compound & symmetry & system & method & remark & result \\
\hline
Ba4ScNbO8 & Cmmm & (010) surface, from the bulk band edges & ML-DFT (r2SCAN) & - & ionization energy 3.45 eV \\
a-Sb28Si23Te20Se29 & - & - & ML-DFT (r2SCAN) & a learned potential made the glass & static dielectric constant 15.6 \\